Zn2NiU (Cmcm) by ML-r²SCAN -> size of the spin polarisation at Fermi level 0.5 %
Ga2AuLa2 (C2/m) by ML-r²SCAN -> sunlight absorbed by an opaque piece 44.9 %